Calculated results with some random noise added

Formula & System & Functional & Remark & (+/−) thermodynamic transition level below the conduction band edge [eV] \\
\hline
alpha-quartz silica & nearest-neighbor As$_\text{Si}$–Hf$_\text{Si}$ pair & approximate HSE & As_Si–Hf_Si(-1) has rearranged away from the named sites; the host may rearrange around As_Si–Hf_Si(-1) & 4.21 \\